A fitted model's guesses for materials that may not exist (not simulated directly).

| Compound | Symmetry | Case | Method | Remark | Result |
|---|---|---|---|---|---|
| CrTe2 (2L) | - | - | ML-r²SCAN+rVV10 | this method failed a lab check | ideal work of separation 0.509 J m-2 |
| Sr4HfO6 | #167 | (11-20) surface, from the bulk band edges | ML-DFT-r2SCAN | - | IP 4.13 eV |
| Zr3Ni20B6 | Fm-3m | neutral Zr vacancy, Zr-rich | ML-DFT-r2SCAN | - | defect formation enthalpy ΔHf 3.41 eV |
| Pt3Sb/ZrO2 | - | - | ML-DFT-r2SCAN | a learned potential made the glass | work of adhesion Wad for rigid separation 0.61 J m-2 |
| perovskite CaHfS3 | - | Nb incorporated on the Hf sublattice | ML-DD-RSH-CAM | further charges may be stable | transition level ε(-/0) measured from the VBM 1.78 eV |
| S-terminated 211 MAX-type Ti2SC(0001) with a Sb(0001) overlayer | - | - | ML-r²SCAN+rVV10 | this method failed a lab check | work of separation W_sep 0.61 J m-2 |
| Sc3SiN | P4/mbm | - | ML-DFT-r2SCAN | - | plasma frequency 3.22 eV |
| Ca4YSbO8 | Cmmm | - | ML-DFT-HSE06 | - | predicted energy band gap 4.68 eV |
| glassy Y16.5B13.6Ca7.4Si3.7O55.7N2.9 | - | - | ML-r²SCAN+rVV10 | a learned potential made the glass | formation energy per atom -3.24 eV/atom |
| Na2Al2SeS3 | #5 | - | ML-r²SCAN+rVV10 | - | conduction-band effective mass 0.31 m0 |
| HfC(100) (Fm-3m)/Ba3SiO5(001) (I4/mcm) interface | - | - | ML-r²SCAN+rVV10 with HSE06 band edges | this method failed a lab check | Ec − EF at the interface 3.11 eV |
| CaTaNF4 | #15 | - | ML-DFT-r2SCAN | - | static k value 8.4 |